In place of calculations or measurements, all entries below give a machine-learned model's estimate of what the named method would yield. Some random noise has been added.

In the case of a pair of adjacent defects in SnO2 comprising substitutional N on the O site and an extra Fe atom between lattice sites, the neutral binding energy (referenced to the two isolated neutral defects, positive if pairing is favoured) from ML-predicted HSE06 is 2.9 eV.
Our ML-predicted r2SCAN estimate of the interface segregation energy (lowest-energy interface site minus semiconductor bulk site) for the vanadium interstitial in the interfacial region of ScGe (CrB type)/Si(001) (remark: an idealized interface) is -2.1 eV.
If ML-predicted r2SCAN is used for the Cu(001)-on-Ti-ended aluminium diboride-type TiB2(0001) interface carrying C at a dose of 1.0e15 cm^-2 (remark: not checked against measurements), the resulting work of separation (relaxed, with the impurity staying on whichever surface gives the lower energy) is about 3.21 J/m².
[ML-predicted r2SCAN] The segregation energy (negative when the best interface site is more stable than a site inside the semiconductor) for one Si atom in place of a host Ge atom at the amorphous La0.6Al0.4O1.5/Ge(001) interface (remark: an idealized interface; a learned potential made the glass) is -1.71 eV.
[ML-predicted r2SCAN] The segregation energy (best interface site versus semiconductor bulk, negative values favour pile-up) for a single Zn interstitial at the amorphous SiO1.22N0.52/Si(001) interface (remark: an idealized interface; a learned potential made the glass) is -1.14 eV.
ML-predicted r2SCAN+rVV10 puts the relaxed separation energy per unit area for Sn(100) on Mo2B(101) (CuAl2 structure) with an amount of S equivalent to 2/3 ML trapped beneath the film (remark: this method has passed no lab check, and failed one on pairs that react) at about 0.6 J/m2.
Entry for diamond containing Co on the C sublattice and Zr on a host lattice site as nearest neighbours (remark: all defects neutral): ML-predicted HSE06 defect-defect binding energy = about 2.1 eV.
ML-predicted r2SCAN puts the segregation energy (negative when the best interface site is more stable than a site inside the semiconductor) for a substitutional Be atom at the interface of Be on Si(110) (remark: an idealized interface) at -1.88 eV.
For the binding energy for a pair of adjacent defects in monoclinic HfO2 comprising an extra Nb atom between lattice sites and H substituting for O (remark: all defects neutral), the ML-predicted HSE06 value is 1.9 eV.
Checked the ML-predicted r2SCAN work of separation (relaxed separated slabs minus the joined interface, per unit area, with the impurity on its preferred side) for the Re(0001)/TaN-ended ε-TaN-type TaN(11-21) stack with C at 1/2 monolayer coverage between the layers (remark: not checked against measurements) and got 2.90 J/m2.
For Ir(111)/fluorite-type CeO2(111) with B at 1/4 monolayer coverage between film and substrate (remark: this method failed a lab check: a work of adhesion's change between two substrates), ML-predicted r2SCAN+rVV10 gives the work of separation after relaxation as about 2.2 J/m².
